Surrogate-model predictions for possibly hypothetical materials (not simulated directly)

Crystal	Theory	Mass density [g/cm^3]
glassy Si$_8$Sb$_4$Se$_{88}$ (at.%)	an ML model of a learned potential	3.97
glassy Si$_{15}$Sb$_{26}$Te$_{52}$Se$_7$ (at.%)	an ML model of a learned potential	5.05